Neural-network predictions for real and hypothetical materials (not first-principles results):

We ran ML-r2SCAN+rVV10 on orthorhombic SbPdSe5 (Cmcm) and found that its least unscreened plasma energy over polarisations is 1.0 eV.
We ran ML-r²SCAN on cubic InScYGe (F-43m) and found that its reflectance (633 nm) is 51 %.
We ran ML-r²SCAN on monoclinic Mn2Na2S3 (C2/c) and found that its distance to the next conduction band of its spin is 0.0 eV.
When Co2ZnGa (P4/mmm) is calculated with ML-r²SCAN, the interband ε2 (0.5 eV) is 35.